Surrogate-model predictions for known or invented materials (not simulated directly):

hexagonal Dy2SiO5 in P6_1, #169 was studied in ML-r2SCAN, where its static permittivity equals 12.2.
the (001) tetragonal KBaIr3Si3 surface in P4/nmm, #129 was studied in ML-r2SCAN+rVV10, where its surface energy equals 0.17 J/m2.
Within ML-r2SCANh, orthorhombic Ag5GeO4 in Pnnm, #58 is found to have an estimated band gap of 1.29 eV.
monoclinic C15H10KNO5 in P2_1, #4 (temperature: 300 K) was studied in ML-r2SCAN, where its isotopically pure lattice thermal conductivity equals 1.10 W/(m K).